Estimates from a network trained on simulations

According to an ML model of a dielectric-dependent hybrid with spin–orbit coupling, the β-(AlxGa1−x)2O3 (x = 0.375)/β-AlGaO3 heterojunction, pseudomorphic on β-Al0.25Ga1.75O3(010) (remark: this method failed a lab check) has a conduction-band offset (second layer minus the first layer) of 0.31 eV.
According to an ML model of a dielectric-dependent hybrid with spin–orbit coupling, the β-ScGaO3/β-Al0.5In0.25Ga1.25O3 heterojunction, pseudomorphic on β-Al1.5In0.25Ga0.25O3(−201) (remark: this method failed a lab check) has a conduction-band offset (second layer minus the first layer) of -0.73 eV.
At the ML model of a dielectric-dependent hybrid with spin–orbit coupling level, the PbSnO3/KTaxNb1−xO3 (x = 0.75) heterojunction, pseudomorphic on KNbO3(001) (remark: this method failed a lab check) shows a conduction-band offset (second layer minus the first layer) of -0.24 eV.
At the ML model of a dielectric-dependent hybrid with spin–orbit coupling level, the β-Al0.25In0.25Ga1.5O3/β-(AlxIn1−x)2O3 (x = 0.75) heterojunction, pseudomorphic on β-Ga2O3(−201) (remark: this method failed a lab check) shows a conduction-band offset (second layer minus the first layer) of 0.89 eV.
At the ML model of a dielectric-dependent hybrid with spin–orbit coupling level, the PbSnO3/NaTaO3 heterojunction, pseudomorphic on AgNbO3(001) (remark: this method failed a lab check) shows a conduction-band offset (second layer minus the first layer) of 0.32 eV.
According to an ML model of a dielectric-dependent hybrid with spin–orbit coupling, La0.5Bi0.5Al0.25Sc0.75O3/PbTi0.5Ge0.5O3 on SrTiO3(001) (remark: this method failed a lab check) has a conduction-band offset (second layer minus the first layer) of -0.37 eV.
At the ML model of a dielectric-dependent hybrid with spin–orbit coupling level, the β-AlInxGa1−xO3 (x = 0.25)/β-(AlxIn1−x)2O3 (x = 0.75) heterojunction, pseudomorphic on β-Ga2O3(001) (remark: this method failed a lab check) shows a conduction-band offset (second layer minus the first layer) of 0.27 eV.
According to an ML model of a dielectric-dependent hybrid with spin–orbit coupling, the KxNa1−xNbO3 (x = 0.5)/SrSnxTi1−xO3 (x = 0.5) heterojunction, pseudomorphic on KTaO3(001) (remark: this method failed a lab check) has a conduction-band offset (second layer minus the first layer) of 1.89 eV.
According to an ML model of a dielectric-dependent hybrid with spin–orbit coupling, the LaAlxIn1−xO3 (x = 0.25)/LaScO3 heterojunction, pseudomorphic on Sr0.5Pb0.5TiO3(001) (remark: this method failed a lab check) has a conduction-band offset (second layer minus the first layer) of 0.63 eV.
According to an ML model of a dielectric-dependent hybrid with spin–orbit coupling, the KxNa1−xNbO3 (x = 0.5)/LaAlxIn1−xO3 (x = 0.25) heterojunction, pseudomorphic on PbHfO3(001) (remark: this method failed a lab check) has a conduction-band offset (second layer minus the first layer) of 2.27 eV.
At the ML model of a dielectric-dependent hybrid with spin–orbit coupling level, the BaxSr1−xZrO3 (x = 0.5)/KxNa1−xTaO3 (x = 0.5) heterojunction, pseudomorphic on KNbO3(001) (remark: this method failed a lab check) shows a conduction-band offset (second layer minus the first layer) of -1.45 eV.
At the ML model of a dielectric-dependent hybrid with spin–orbit coupling level, La0.5Y0.5Al0.25Sc0.75O3/Ba0.5Ca0.5HfO3 on SrTiO3(001) (remark: this method failed a lab check) shows a conduction-band offset (second layer minus the first layer) of -1.02 eV.
According to an ML model of a dielectric-dependent hybrid with spin–orbit coupling, the β-Al1.25In0.25Ga0.5O3/β-Al1.25In0.5Ga0.25O3 heterojunction, pseudomorphic on β-Al0.5Ga1.5O3(001) (remark: this method failed a lab check) has a conduction-band offset (second layer minus the first layer) of -0.26 eV.
According to an ML model of a dielectric-dependent hybrid with spin–orbit coupling, the β-(AlxIn1−x)2O3 (x = 0.75)/β-Al1.25In0.5Ga0.25O3 heterojunction, pseudomorphic on β-Al0.25Ga1.75O3(010) (remark: this method failed a lab check) has a conduction-band offset (second layer minus the first layer) of -0.43 eV.
At the ML model of a dielectric-dependent hybrid with spin–orbit coupling level, the YAlxSc1−xO3 (x = 0.5)/PbTiO3 heterojunction, pseudomorphic on Sr0.5Pb0.5TiO3(001) (remark: this method failed a lab check) shows a conduction-band offset (second layer minus the first layer) of -3.15 eV.
At the ML model of a dielectric-dependent hybrid with spin–orbit coupling level, the β-Bi2O3/β-Al1.25In0.25Ga0.5O3 heterojunction, pseudomorphic on β-AlIn0.25Ga0.75O3(−201) (remark: this method failed a lab check) shows a conduction-band offset (second layer minus the first layer) of 1.56 eV.